Machine-learning estimates for materials that may not exist (not first-principles results)

amorphous Ni61Sr24Ba15 oxynitride with 30% N
functional: ML-r²SCAN with HSE06's shift
remark: a learned potential made the glass; this method failed a lab check
predicted band gap energy by the Tauc method: 3.00 eV

glassy Si0.44Se0.32Ag0.13Ge0.11
functional: ML-r²SCAN with HSE06's shift
remark: a learned potential made the glass; this method failed a lab check
predicted band gap energy by the Tauc method: 0.82 eV

glassy Al0.47Ca0.37P0.16O1.48
functional: ML-r²SCAN with HSE06's shift
remark: a learned potential made the glass; this method failed a lab check
predicted band gap energy by the Tauc method: 5.98 eV

glassy Te0.38S0.3Ge0.19Ag0.13
functional: ML-r²SCAN with HSE06's shift
remark: a learned potential made the glass; this method failed a lab check
predicted band gap energy by the Tauc method: 0.63 eV

amorphous Si50Ta33Hf17 oxide
functional: ML-r²SCAN with HSE06's shift
remark: a learned potential made the glass; this method failed a lab check
predicted band gap energy by the Tauc method: 5.19 eV

amorphous Ti73As27 oxide
functional: ML-r²SCAN with HSE06's shift
remark: a learned potential made the glass; this method failed a lab check
predicted band gap energy by the Tauc method: 4.09 eV

glassy Zr0.66Y0.34O1.83
functional: ML-r²SCAN with HSE06's shift
remark: a learned potential made the glass; this method failed a lab check
predicted band gap energy by the Tauc method: 5.19 eV

glassy S0.57Se0.29As0.14
functional: ML-r²SCAN with HSE06's shift
remark: a learned potential made the glass; this method failed a lab check
predicted band gap energy by the Tauc method: 1.91 eV

glassy Hf0.6Al0.23La0.17O1.8
functional: ML-r²SCAN with HSE06's shift
remark: a learned potential made the glass; this method failed a lab check
predicted band gap energy by the Tauc method: 5.64 eV

amorphous Ge35Sn19Ga10Te36
functional: ML-r²SCAN with HSE06's shift
remark: a learned potential made the glass; this method failed a lab check
predicted band gap energy by the Tauc method: 0.36 eV

glassy Si0.92Hf0.08Ox
functional: ML-r²SCAN with HSE06's shift
remark: a learned potential made the glass; this method failed a lab check
predicted band gap energy by the Tauc method: 6.83 eV

glassy S0.45Ge0.22Se0.18Te0.15
functional: ML-r²SCAN with HSE06's shift
remark: a learned potential made the glass; this method failed a lab check
predicted band gap energy by the Tauc method: 1.53 eV

glassy B0.73Sc0.15Zn0.07La0.05O1.46
functional: ML-r²SCAN with HSE06's shift
remark: a learned potential made the glass; this method failed a lab check
predicted band gap energy by the Tauc method: 6.47 eV

amorphous Ni oxynitride with 68% N
functional: ML-r²SCAN with HSE06's shift
remark: a learned potential made the glass; this method failed a lab check
predicted band gap energy by the Tauc method: 2.70 eV

glassy Se0.52Te0.45Si0.03
functional: ML-r²SCAN with HSE06's shift
remark: a learned potential made the glass; this method failed a lab check
predicted band gap energy by the Tauc method: 0.79 eV

glassy Ti0.84La0.16O1.92
functional: ML-r²SCAN with HSE06's shift
remark: a learned potential made the glass; this method failed a lab check
predicted band gap energy by the Tauc method: 4.12 eV

amorphous Hf77P13Mg10 oxide
functional: ML-r²SCAN with HSE06's shift
remark: a learned potential made the glass; this method failed a lab check
predicted band gap energy by the Tauc method: 5.67 eV

amorphous Y85Al9Sn6 oxide
functional: ML-r²SCAN with HSE06's shift
remark: a learned potential made the glass; this method failed a lab check
predicted band gap energy by the Tauc method: 4.82 eV

amorphous Hf78Al17Sr5 oxynitride with 11% N
functional: ML-r²SCAN with HSE06's shift
remark: a learned potential made the glass; this method failed a lab check
predicted band gap energy by the Tauc method: 4.41 eV

glassy La0.58B0.23Mg0.19O1.4
functional: ML-r²SCAN with HSE06's shift
remark: a learned potential made the glass; this method failed a lab check
predicted band gap energy by the Tauc method: 5.39 eV

glassy Mg0.88Si0.12O1.12
functional: ML-r²SCAN with HSE06's shift
remark: a learned potential made the glass; this method failed a lab check
predicted band gap energy by the Tauc method: 4.55 eV

glassy Hf0.85Ti0.08Lu0.07O1.96
functional: ML-r²SCAN with HSE06's shift
remark: a learned potential made the glass; this method failed a lab check
predicted band gap energy by the Tauc method: 4.48 eV

glassy silicon aluminum oxynitride (Al/(Si+Al) = 0.33, N/(N+O) = 0.49)
functional: ML-r²SCAN with HSE06's shift
remark: a learned potential made the glass; this method failed a lab check
predicted band gap energy by the Tauc method: 5.18 eV

glassy Ge0.55Hf0.45O2
functional: ML-r²SCAN with HSE06's shift
remark: a learned potential made the glass; this method failed a lab check
predicted band gap energy by the Tauc method: 5.00 eV

glassy B0.62Si0.18Ge0.11P0.09O1.73
functional: ML-r²SCAN with HSE06's shift
remark: a learned potential made the glass; this method failed a lab check
predicted band gap energy by the Tauc method: 6.55 eV

glassy Ge0.6Te0.37Ga0.03
functional: ML-r²SCAN with HSE06's shift
remark: a learned potential made the glass; this method failed a lab check
predicted band gap energy by the Tauc method: 0.37 eV

glassy Ta0.63Al0.37O2.13
functional: ML-r²SCAN with HSE06's shift
remark: a learned potential made the glass; this method failed a lab check
predicted band gap energy by the Tauc method: 4.83 eV

glassy Si0.55Ba0.23Ca0.22O1.55
functional: ML-r²SCAN with HSE06's shift
remark: a learned potential made the glass; this method failed a lab check
predicted band gap energy by the Tauc method: 6.19 eV

glassy Se0.45As0.31Ag0.24
functional: ML-r²SCAN with HSE06's shift
remark: a learned potential made the glass; this method failed a lab check
predicted band gap energy by the Tauc method: 0.87 eV

glassy Hf0.86Si0.07Bi0.07O1.96
functional: ML-r²SCAN with HSE06's shift
remark: a learned potential made the glass; this method failed a lab check
predicted band gap energy by the Tauc method: 4.84 eV

amorphous Si37Al30B21In12 oxide
functional: ML-r²SCAN with HSE06's shift
remark: a learned potential made the glass; this method failed a lab check
predicted band gap energy by the Tauc method: 4.99 eV

glassy Y0.43Si0.4Al0.09B0.08O1.7
functional: ML-r²SCAN with HSE06's shift
remark: a learned potential made the glass; this method failed a lab check
predicted band gap energy by the Tauc method: 6.29 eV